A fitted model's guesses for possibly hypothetical materials (not simulated directly).

| Crystal | Symmetry | Method | Ionic permittivity |
|---|---|---|---|
| TlMgBr<sub>3</sub> | Pnma | ML-r2SCAN and r2SCAN+rVV10 | 9.5 |